# Learned estimates of DFT results for materials that may not exist (not calculations)

Compound, Space group, Case, Method, κ_lat [W/m·K]
TaNbSi2N6, "P21, #4", 300 K, ML-DFT (r2SCAN), 18.8
NiCl2, "R-3m, #166", 300 K, ML-r2SCAN+U+rVV10, 10.9
Li2SrHfF8, Pnma, at 300 K, ML-DFT (r2SCAN), 2.10
RbTh2P3, "P-3m1, #164", 300 K, ML-r2SCAN+rVV10, 5.0
MnInCrO4, "Imma, #74", 300 K, ML-DFT (r2SCAN), 21.5
SrAl2S2Se2, "Cccm, #66", 300 K, ML-r2SCAN+rVV10, 3.00
SmSI-type HfNCl, -, 300 K, ML-r2SCAN+rVV10, 14.6
Cs7Ca10Sb5Te6S12, "P21, #4", 300 K, ML-r2SCAN+rVV10, 0.72